Estimates for ideal, clean interfaces

formula & method & remark & result \\
\hline
VB$_2$(10$\bar{1}$1) [P6/mmm]/PdF$_4$(110) [Fdd2] stack & ML-estimated r2SCAN+rVV10 & this method failed a lab check: work of separation & interface separation energy 3.62 J/m2 \\
LiF(100) [Fm$\bar{3}$m]/GeTe(100) [Fm$\bar{3}$m] stack & ML-estimated r2SCAN+rVV10 & - & interface separation energy 0.21 J/m2 \\
Na(110)/CeO$_2$(111) (fluorite structure) interface & ML-estimated r2SCAN+rVV10 & this method failed a lab check: a work of adhesion's change between two substrates & work of interfacial separation per unit area 1.24 J/m2 \\
BaAg$_2$(011) [Imma]/K$_2$SO$_4$(100) [Pnma] stack & ML-estimated r2SCAN+rVV10 & this method failed a lab check: work of separation & interface separation energy 0.65 J/m2 \\
NbSb$_2$(10$\bar{1}$) [C2/m]/Pd$_2$B(110) [Pnnm] stack & ML-estimated r2SCAN+rVV10 & - & interface separation energy 1.67 J/m2 \\
K$_3$AuO(110) [Pm$\bar{3}$m]/Cu$_2$CdGeTe$_4$(110) [I$\bar{4}$2m] stack & ML-estimated r2SCAN+rVV10 & - & interface separation energy 0.77 J/m2 \\
Pd$_2$Ge(10$\bar{1}$0) [P$\bar{6}$2m]/NbIr(101) [P4/mmm] stack & ML-estimated r2SCAN+rVV10 & - & interface separation energy 3.5 J/m2 \\
Pm-3m SrMg(111) on P-3m1 BaMg2As2(0001) & ML-estimated r2SCAN+rVV10 & this method failed a lab check: work of separation & interface separation energy 1.04 J/m2 \\